Estimated by a model fitted to DFT

When a nearest-neighbor pair of an extra, interstitial Na atom and Lu replacing a C atom in 4H-SiC is calculated with ML-HSE06, the binding energy when E_F lies at the valence band's top is -0.52 eV.